formula; functional; remark; interface separation energy [J m⁻²]
zirconium triselenide (001) on top of magnesium tungstate (010); ML-r2SCAN+rVV10; this method failed a lab check; 0.34